Compound; Symmetry; Case; Functional; Remark; Result
junction between ZnS1−xTex (x = 0.9375) and GaAs1−xPx (x = 0.25) on a (001) InP substrate; -; -; ML-HSE06 + spin-orbit coupling; this method failed a lab check; conduction band offset E_c(second layer) − E_c(first layer) -0.9 eV
Li2MgSi; #215; Al dopant on a Si site (AlSi), in the growth that favours it most; ML-r2SCAN with HSE06 band edges; further charges may be stable; E_form (E_F at midgap) 0.5 eV
Ir3Ru on amorphous HfO2; -; -; ML-r²SCAN; "a learned potential made the glass; this method failed a lab check"; metal gate effective work function 4.7 eV
LaSiO3; #14; -; ML-r²SCAN; -; average lattice thermal conductivity κ_L at 300 K without isotope scattering (Boltzmann transport equation, r2SCAN) 3.2 W/m·K